Surrogate-model predictions for possibly hypothetical materials (not first-principles results):

compound  symmetry  functional  r²SCAN orientation-averaged coefficient of linear thermal expansion at room temperature [ppm/K]
MgHf5Co6  No. 12  ML-r2SCAN, quasi-harmonic to first order  8.2
Lu2IrAl2  No. 12  ML-r2SCAN, quasi-harmonic to first order  9.4